Estimates, from a fitted model

Columns: ML-estimated static dielectric constant; ML-estimated Debye temperature Θ_D [K]; ML-estimated band gap [electron-volts]; ML-estimated elastic modulus E [GPa]; ML-estimated total thermal conductivity [W/(m K)]
Fe0.92N0.3O0.7 = 18.0, 448, 1.0, 150, 7.5
MnClO3 = 6.4, 264, 3.0, 33, 3.54
Na2SiNiO4 = 6.7, 514, 4.1, 100, 3.37
SrHfGe3O9 = 9.5, 406, 5.2, 120, 2.23
Rb2PtC6N6 = 4.02, 140, 6.4, 11, 2.51
calcium gallium indium oxide (CaGaInO4) (space group Pccn) = 11.5, 467, 4.1, 160, 4.74
Sr2CoB2O6 (space group C2/m) = 9.4, 465, 3.7, 120, 2.93
PN3 = 6.1, 489, 3.9, 80, 21.0
ytterbium scandium lutetium oxide (YbSc3Lu4O12) (space group R32) = 20.9, 450, 4.1, 220, 3.43
Ho0.19Nd0.81PO4 = 10.2, 477, 7.5, 140, 3.05
BaAlZn3InO7 = 10.5, 405, 3.3, 140, 4.14
rubidium calcium iodide (RbCaI3) = 7.1, 125, 5.0, 18, 0.64
SPb2O2Cl2 = 28.1, 170, 3.1, 37, 0.74
strontium cerium phosphide (SrCeP2) = 20.8, 289, 0.9, 90, 2.43
Si3(BO3)4 = 4.15, 629, 8.2, 120, 7.9
NaCaV0.8As0.2O4 = 9.2, 450, 3.6, 80, 2.45